Task: estimate the ML-r²SCAN result for CaAsSe in Cc.
Answer: gap slope with pressure -37 meV/GPa

Q: What does ML-r2SCAN+rVV10 shifted to the HSE06 gap give for Ag3TaTe4 in I-43m?
A: The efficiency of an ideal solar cell 0.5 μm thick by direct absorption is 14.1 %.